# Surrogate-model predictions for materials that may not exist (not first-principles results)

Rb2Pd9Au4Rh2Te30 (I4/m) | ML-DFT-r2SCAN | heat of formation -0.36 eV per atom
C18H22N4O6 (P-1) | ML-DFT-r2SCAN | ion-clamped dielectric constant 2.88
Si3B3O9N (R32) | ML-DFT-r2SCAN | effective mass of electrons 0.71 m₀
amorphous SiO2/HfO2 stack with a layer of beryllium oxide | ML-DFT-r2SCAN (remark: a learned potential made the glass; this method failed a lab check; the HfO2 is largely crystalline) | gate threshold voltage shift 0.054 V
MgSi(BO3)2 (R-3) | ML-r²SCAN+U and HSE06 | ion-clamped dielectric constant 2.88
amorphous As14Ge22Si8Se56 | ML-r²SCAN with HSE06's shift (remark: a learned potential made the glass; this method failed a lab check) | predicted optical band gap (Tauc) 1.48 eV
Sr2Pt4AgSi3 (P-4m2), pair of Ag_Pt and Pt_Ag antisite defects, charge: 0 | ML-DFT-r2SCAN | antisite pair formation energy (nearby sites) 0.00 eV
La15Zn6Ni3Ag2Sn2 (P-6m2) | ML-DFT-r2SCAN | predicted Eg 0.00 eV
ML tungsten disulfide on a hafnium ditelluride electrode | ML-r²SCAN+rVV10 with HSE06 band edges (remark: this method failed a lab check) | electron barrier height 1.06 eV
TlTe3S6F (R-3), (0001) facet | ML-DFT-r2SCAN | surface energy σ 0.10 J/m^2
V7Mo (R-3m), (02-21) surface | ML-DFT-r2SCAN | work function φ 3.88 eV
ZrC4Pd (F-43m) | ML-DFT-r2SCAN | electrical resistivity at 300 K 53 uOhm cm
Cmcm CaSO4(001) on Pmc21 AlInN2(010) [wurtzite (10-10)] | ML-r²SCAN+rVV10 with HSE06 band edges | Ev(CaSO4) - Ev(AlInN2) -2.57 eV
Fd-3m LaNi2(110) on top of P4mm barium titanate (100) | ML-r²SCAN+rVV10 with HSE06 band edges (remark: this method failed a lab check) | electron barrier height 0.08 eV
Li3TaBeZn2O7 (P1) | ML-DFT-r2SCAN | predicted Eg 3.99 eV
ScCu on ZnS(110) | ML-r²SCAN with HSE06 band edges (remark: this method failed a lab check) | electron barrier height 0.91 eV